Rough figures, taken from calculations and perturbed at random.

Approximate HSE | the zirconium–oxygen complex (Zr_Hf–O_i) in monoclinic hafnium(IV) oxide | complex binding energy (neutral defects, positive means attraction) | about 0.49 eV
Approximate HSE | the hafnium–lithium complex (Hf_Ga–Li_Ga) in monoclinic gallium sesquioxide | complex binding energy (neutral defects, positive means attraction) | 3.38 eV
System: Ca on Ga's site next to Li on Ga's site in wurtzite GaN (P63mc) (remark: the host may rearrange around Ca_Ga–Li_Ga(0)); functional: approximate HSE; complex binding energy (neutral defects, positive means attraction): about 1.95 eV.
For a system consisting of the silicon–vacancy complex (Si_Ga–V_As) in ZB gallium monoarsenide (remark: Si_Ga–v_As can rearrange into a lower defect; v_As can rearrange into a lower defect), the approximate HSE complex binding energy (neutral defects, positive means attraction) is about 1.37 eV.
Property: complex binding energy (neutral defects, positive means attraction); system: interstitial H next to interstitial H in zinc-blende InP (F-43m); approximate HSE value: about 2.0 eV.
Within the approximate HSE approximation, the complex binding energy (neutral defects, positive means attraction) for the carbon–fluorine complex (C_Si–F_i) in zincblende Si0.5Ge0.5 (chemically ordered alloy) (remark: the host may rearrange around C_Si–F_i(0); C_Si(0) can rearrange into a lower defect; F_i can rearrange into a lower defect) takes the value 0.42 eV.
For a system consisting of the lanthanum–scandium complex (La_Hf–Sc_Hf) in o-hafnium(IV) oxide (Pca21) (remark: the host may rearrange around La_Hf–Sc_Hf(0)), the approximate HSE complex binding energy (neutral defects, positive means attraction) is about 0.45 eV.
This section concerns Te on Sb's site next to Zn on Ga's site in zinc-blende GaSb (F-43m), whose complex binding energy (neutral defects, positive means attraction) in approximate HSE is about 1.15 eV.
Approximate HSE puts the complex binding energy (neutral defects, positive means attraction) for the lanthanum–nitrogen complex (La_Zr–N_O) in ZrSiO4 (zirconium(IV) silicate) (I41/amd) at about 1.40 eV.
For the complex binding energy (neutral defects, positive means attraction) for the fluorine–nitrogen complex (F_O–N_O) in monoclinic hafnium(IV) oxide, the approximate HSE value is 4.83 eV.
We consider Ge on Ga's site next to Ge on Ga's site in β-Ga2O3 (C2/m), for which the approximate HSE complex binding energy (neutral defects, positive means attraction) is -0.04 eV.
The short answer is that the approximate HSE complex binding energy (neutral defects, positive means attraction) for N on Se's site next to Re on W's site in 2H-WSe2 (P63/mmc) (remark: the donor level of Re_W is probably too deep) is 0.45 eV.
At the approximate HSE level, the complex binding energy (neutral defects, positive means attraction) for the fluorine–selenium complex (F_S–Se_S) in 2H-moly disulfide (P63/mmc) (remark: F_S–Se_S(0) has its parts in two layers) is -0.79 eV.
